Estimates, from a fitted model

For each compound: ML-estimated second-order elastic constant C44 [GPa]; ML-estimated nanoindentation hardness [HV]; ML-estimated Debye temperature [kelvins]; ML-estimated thermal conductivity [W/(cm K)]; ML-estimated bulk modulus [GPa]
Cl6CoCs4 5.7 79 148 0.0064 15.6
Ce6Ge4SO16 45.2 743 397 0.0243 125
Si0.19Cu0.81 64 735 365 0.53 143
LuNi5Sn 67 505 320 0.171 152
As0.9P0.1 17.3 227 250 0.0373 37.8
Si0.8Co1.896Mn4.424W0.88 137 899 432 0.060 177
AsRu2Si2 95 1030 407 0.101 172
CaHf2Re2Te12 13.5 190 159 0.0101 37.1
BiOBr0.96I0.04 11.9 128 164 0.0095 42.1
Mo3Sb6.6Te0.4 (Im-3m) 67 458 283 0.0449 112
BaCl2F5Rb 7.0 94 187 0.0072 22.1
Gd0.04Y0.96Pt2 87 659 268 0.092 181
PbMg0.6Nb0.4O3 (Pm-3m, No. 221) 70 593 348 0.0173 109
Mo3Sb5.29Te1.71 76 480 288 0.0417 111
lithium chlorate 13.4 165 352 0.0171 27.4
CaO6S2 8.5 254 273 0.0294 19.4